Estimates, from a fitted model

# ML-estimated volume per atom [Å³]; ML-estimated polycrystalline bulk modulus [GPa]; ML-estimated shear modulus [gigapascals]; ML-estimated thermal conductivity [W/(cm K)]
Sr2SiSe4 [P2_1/m] = 28 34.8 17.4 0.0099
BiInSb3Br15 = 35 12.2 6.4 0.00320
Zn3Co = 13.3 118 54 0.317
Nb2.4Ta0.6Cl5O2 = 20 41.6 24.5 0.0200
VHgDy = 21 84 37.9 0.061
Pr2PN = 22 99 57 0.0307
Au2Mg20Gd [Fd-3m] = 23 45.4 24.9 0.220
Cu5CsTe3 = 23 38.6 16.0 0.00500
LiCr0.7Mn1.3O4 = 10.1 109 51 0.0334
H7C5Cl3N2 = 12.2 9.4 5.4 0.0229
BaNaP3H3F3O6 = 13.9 26.1 14.0 0.0145
Lu0.25Tb0.75 = 31 40.8 23.4 0.083
RbH5O5 = 11.0 18.2 8.3 0.0104
O4ReTi = 10.7 213 101 0.057
NiRbI3 = 35 15.7 7.0 0.0067
YCdGa = 22 76 51 0.0267
H16OsC13 = 8.8 12.2 7.4 0.0294
Tl4MgRbCl3O2 = 26 23.3 11.1 0.00494
GeS2H4O10 = 10.4 33.3 21.0 0.0173
Ta2Nd4Na2Rb2O13 = 15.6 86 46.1 0.0131
Ba3PbN = 34 31.3 15.5 0.0075
Ba0.57Ca0.43GeO5Ti = 13.2 99 51 0.0185
Lu4Sr3S9 = 24 63 34.4 0.0221
Pb4Pd3Tl2Ba2Cl20 = 28 25.0 9.5 0.00448
Gd3BTeO9 = 12.4 142 59 0.0192
YbGa0.9Ge0.1 = 23 57 30.6 0.0484
AgMn3SbO6 = 12.1 135 51 0.0248
Co2VIS4 = 21 28.3 17.0 0.0265
SiAgNO = 12.9 100 47.6 0.0356
Na0.6Nd1.4H8C6O11S2 = 11.0 29.5 14.2 0.0144
Ni2BaGe2O7 = 13.0 75 44.8 0.0325
Pb2Fe3S2 = 18.3 55 20.7 0.0176